Estimated by a model fitted to DFT

estimated HSE06 predicts that a W atom occupying a Hf lattice site neighboring a Se atom occupying an O lattice site in monoclinic HfO2 has a binding energy (positive if they attract) (Se_O(+6) + W_Hf(+2) → Se_O–W_Hf(+8)) of -2.07 eV.
ML-estimated HSE06 gives Cd on Ga's site next to Zn on In's site in CuAu-I ordered InGaAs2 [P-4m2] (an ordered alloy) (remark: shallow levels aren't counted) a transition level above valence band (-1/-2) of 0.25 eV.
ML-estimated HSE06 gives a Se atom occupying an O lattice site neighboring a C atom occupying a Si lattice site in low quartz (SiO2) a binding energy (positive if they attract) (C_Si(0) + Se_O(+1) → C_Si–Se_O(+1)) of 1.51 eV.
ML-estimated HSE06 gives substitutional Se neighboring substitutional Mn in Si a binding energy (positive if they attract) (Mn_Si(0) + Se_Si(+1) → Mn_Si–Se_Si(+1)) of 1.45 eV.
estimated HSE06 gives a Ca atom occupying an Al lattice site neighboring a Ca atom occupying an Al lattice site in theta-Al2O3 (remark: shallow levels aren't counted) a transition level above valence band (+2/+1) of 0.15 eV.
ML-estimated HSE06 gives a Ta atom occupying a Zr lattice site neighboring a B atom occupying a Zr lattice site in monoclinic ZrO2 [P2_1/c] (remark: shallow levels aren't counted) a transition level above valence band (+3/+2) of 0.3 eV.
estimated HSE06 gives an interstitial Be atom neighboring a N atom occupying a C lattice site in 4H-SiC a binding energy (positive if they attract) (N_C(+1) + Be_i(0) → N_C–Be_i(+1)) of 0.39 eV.
ML-r2SCAN predicts that Ru migration by the interstitial mechanism in GaN [P63mc] (wurtzite, charge 0) has a migration barrier of 1.49 eV.